# Neural-network predictions for possibly hypothetical materials

## a-Si0.77Sc0.18Mg0.05O1.17N0.46
ML-HSE06 results
remark: a learned potential made the glass
estimated Eg including tail states: 4.38 eV

## crystalline Ag3Nb/a-Al2O3 interface, with 4.5 interfacial O atoms per nm²
ML-r2SCAN results
remark: a learned potential made the glass; this method failed a lab check
effective work function (EWF): 4.89 eV

## Ra2CaB18O30 (P21/c, #14), temperature: 300
ML-r2SCAN+rVV10 results
mean κ_lat at 300 K with no phonon–isotope scattering (r2SCAN phonon BTE): 1.91 W/m-K

## CuAs2N4 (P42/mbc), Cu migration by the vacancy mechanism, charge: 2, path: the easiest
ML-r2SCAN on a learned potential's paths results
activation energy for migration: 1.42 eV

## InxAl1−xP (x = 0.9375)/GaSb on a (001) InP substrate
ML-HSE06+SOC results
remark: this method failed a lab check
conduction band offset (GaSb relative to In0.9375Al0.0625P): 0.47 eV

## AlAs1−xPx (x = 0.125)/AlxGa1−xAs (x = 0.1875) on a (001) Al0.3125Ga0.6875As substrate
ML-HSE06+SOC results
remark: this method failed a lab check
valence band offset (AlAs0.875P0.125 relative to Al0.1875Ga0.8125As): -0.53 eV

## (101)-oriented La3Ta5AlMo2C11 surface (Cmmm, #65)
ML-r2SCAN results
surface energy γ: 1.40 J m-2

## monolayer WSSe (Se side down) on Sb(0001)
ML-r2SCAN+rVV10 with HSE06 band edges results
remark: this method failed a lab check
n-type barrier height: 0.78 eV

## 1L-MoSe2/Ag(100) interface
ML-r2SCAN+rVV10 results
work per unit area to rigidly separate the interface: 0.75 J m-2

## Hf6Sc3Ti2V4C15 (P3m1)
ML-r2SCAN results
heat of formation: -0.81 eV per atom

## Nb9SnGeMo9 (P-62m, #189)
ML-r2SCAN results
bulk modulus: 216 GPa

## TaHO2 (P63/mmc, #194)
ML-r2SCAN+rVV10 results
estimated energy band gap: 3.25 eV

## La5Y6Fe2Cu51Ag (C2/m, #12)
ML-r2SCAN results
plasma frequency: 2.57 eV

## amorphous Fe68Hf14Sr9Al9 oxide
ML-r2SCAN results
remark: a learned potential made the glass
static relative permittivity: 14.7

## PbHf0.5Ge0.5O3/CaZr0.75Ti0.25O3 on AgNbO3(001)
an ML model of a dielectric-dependent hybrid+SOC results
remark: this method failed a lab check
conduction band offset (CaZr0.75Ti0.25O3 relative to PbHf0.5Ge0.5O3): 0.71 eV

## a-(PbO)0.55(ZrO2)0.45
ML-r2SCAN results
remark: a learned potential made the glass
static relative permittivity: 22.2

## Ir in Mo at 900 K
ML-r2SCAN results
free energy of grain boundary segregation: -1.23 eV

## TaPd2 on an InAlAs2(001) substrate
ML-r2SCAN with HSE06 band edges results
remark: this method failed a lab check
n-type barrier height: 0.59 eV

## a-(Bi2O3)0.255(SiO2)0.4(P2O5)0.124(ZrO2)0.221
ML-r2SCAN+rVV10 results
remark: a learned potential made the glass
Young's modulus: 59 GPa

## Ba3SrRhO6 (R-3c, #167)
ML-HSE06 results
ε_inf: 4.50

## FePt on AlGaN2(0001)
ML-r2SCAN with HSE06 band edges results
remark: this method failed a lab check
n-type barrier height: 2.25 eV

## MgZrIrAl (F-43m, #216), V_{Al} center
ML-r2SCAN with HSE06 band edges results
remark: further charges may be stable
acceptor level (0/−) above Ev: 0.00 eV

## In0.375Al0.5625Ga0.0625As/AlAs on a (110) GaAs substrate
ML-HSE06+SOC results
remark: this method failed a lab check
conduction band offset (AlAs relative to In0.375Al0.5625Ga0.0625As): -0.02 eV

## Mg6VO8 (Fm-3m)
ML-HSE06 results
estimated energy band gap: 2.85 eV

## BaCaAg2As2 (P-3m1, #164)
ML-r2SCAN+rVV10 results
shear modulus: 35.7 GPa

## YTa3Se6 (P6322), (10-10) surface
ML-r2SCAN+rVV10 results
VBM depth below vacuum: 4.23 eV

## a-SiO2/a-HfO2 interface with HoO_x interlayer
ML-r2SCAN results
remark: a learned potential made the glass; this method failed a lab check; the HfO2 is largely crystalline
ΔVT: -0.340 V

## C6H9F3O2 (P21, #4)
ML-r2SCAN+rVV10 results
hole effective mass: 12.5 mₑ

## ZnSe/Cd0.6875Mg0.3125S0.9375Te0.0625 on a (110) ZnTe substrate
ML-HSE06+SOC results
remark: this method failed a lab check
valence band offset (ZnSe relative to Cd0.6875Mg0.3125S0.9375Te0.0625): 0.50 eV

## CaTi4Nb4Ga6 (C2/m, #12)
ML-r2SCAN results
shear modulus: 68 GPa

## BiGaO3/SrHfO3 on a (001) YInO3 substrate
an ML model of a dielectric-dependent hybrid+SOC results
remark: this method failed a lab check
valence band offset (BiGaO3 relative to SrHfO3): 1.26 eV

## Hg7Zn4UTe8S4 (P-3m1, #164)
ML-r2SCAN+rVV10 results
heat of formation: -0.39 eV per atom